Surrogate-model predictions

When Al on Hf's site next to interstitial N in monoclinic HfO2 (space group P21/c) is calculated with ML-predicted HSE06, the fixed-charge binding energy (q = +4) is 2.31 eV.